Nb2SiGeN2 [R3, #146] by ML-GGA-PBEsol -> density 6.73 g/cm³